Approximate values: calculated results with some random noise added.

Checked the approximate HSE binding energy of the complex ((Au_Si–Si_i)^{-} from Au_Si^{-} + Si_i^{0}, isolated defects minus complex) for the gold–silicon complex (Au_Si–Si_i) in Si (silicon) and got about 3.17 eV.
Approximate r²SCAN predicts the binding energy of the complex ((C_N–Si_Ga)^{0} from C_N^{-} + Si_Ga^{+}, isolated defects minus complex) for the carbon–silicon complex (C_N–Si_Ga) in GaN (gallium nitride) to be 0.7 eV.
For a system consisting of the lanthanum–scandium complex (La_Hf–Sc_Hf) in ordered Hf0.5Zr0.5O2 (Pc, ordered mixed crystal), the approximate HSE binding energy of the complex (E_F at midgap, isolated defects minus complex) is about 0.0 eV.
System: Hf on Si's site next to Si on N's site in β-Si3N4 (P63/m); functional: approximate r²SCAN; binding energy of the complex ((Hf_Si–Si_N)^{2-} from Hf_Si^{-} + Si_N^{-}, isolated defects minus complex): -0.4 eV.
The predicted binding energy of the complex ((Al_Hf–Ba_Hf)^{3-} from Al_Hf^{-} + Ba_Hf^{2-}, isolated defects minus complex) for Al on Hf's site next to Ba on Hf's site in monoclinic HfO2 (P21/c), using approximate HSE, is about 0.2 eV.
Approximate r²SCAN predicts the binding energy of the complex ((Zn_Ga–Zn_Ga)^{2-} from Zn_Ga^{-} + Zn_Ga^{-}, isolated defects minus complex) for Zn on Ga's site next to Zn on Ga's site in InGaZnO4 (P2/m, an ordered alloy) to be about -0.34 eV.
Approximate HSE predicts the binding energy of the complex (E_F at midgap, isolated defects minus complex) for the lanthanum–sodium complex (La_Sr–Na_Sr) in tetragonal strontium titanate (I4/mcm) (remark: sensitive to the host's soft mode; the perfect host can distort, which the reference lacks) to be -0.30 eV.
[approximate HSE] The binding energy of the complex ((V_O–V_Si)^{3-} from V_O^{+} + V_Si^{4-}, isolated defects minus complex) for the vacancy–vacancy complex (V_O–V_Si) in zircon-type hafnium silicate (remark: v_O–v_Si can rearrange into a lower defect; v_Si(-4) may not be converged; v_Si can rearrange into a lower defect) is 3.8 eV.
Our approximate r²SCAN estimate of the binding energy of the complex ((N_Ge–O_i)^{0} from N_Ge^{0} + O_i^{0}, isolated defects minus complex) for the nitrogen–oxygen complex (N_Ge–O_i) in Ge (germanium) is 0.5 eV.
Within approximate r²SCAN, the binding energy of the complex ((F_O–La_Zr)^{+} from F_O^{+} + La_Zr^{0}, isolated defects minus complex) for the fluorine–lanthanum complex (F_O–La_Zr) in monoclinic zirconia comes to about -0.36 eV.
The approximate HSE data give the binding energy of the complex ((C_Al–Ga_Al)^{4-} from C_Al^{3-} + Ga_Al^{-}, isolated defects minus complex) for the carbon–gallium complex (C_Al–Ga_Al) in sapphire (alumina) (remark: C_Al–Ga_Al(-4) has rearranged away from the named sites; the host may rearrange around C_Al–Ga_Al(-4); C_Al–Ga_Al(-4) may not be converged; the host may rearrange around C_Al(-3)) as about 2.6 eV.
The entry for the vacancy–vacancy complex (V_Te–V_Zn) in ZnTe (zinc telluride) (remark: v_Te can rearrange into a lower defect) records the approximate HSE binding energy of the complex ((V_Te–V_Zn)^{0} from V_Te^{2+} + V_Zn^{2-}, isolated defects minus complex) as 1.86 eV.
Going by approximate r²SCAN, the binding energy of the complex ((Be_Ga–In_Ga)^{-} from Be_Ga^{-} + In_Ga^{0}, isolated defects minus complex) for the beryllium–indium complex (Be_Ga–In_Ga) in beta-gallium oxide (C2/m) should be about 0.20 eV.
This section concerns Al on Y's site next to a vacancy of O in cubic Y2O3 (Ia-3), whose binding energy of the complex ((Al_Y–V_O)^{0} from Al_Y^{0} + V_O^{0}, isolated defects minus complex) in approximate r²SCAN is about 0.31 eV.
Note on the lanthanum–vacancy complex (La_Hf–V_O) in polar orthorhombic hafnium oxide (Pca21): binding energy of the complex ((La_Hf–V_O)^{+} from La_Hf^{-} + V_O^{2+}, isolated defects minus complex) with approximate PBE0 is about 1.09 eV.
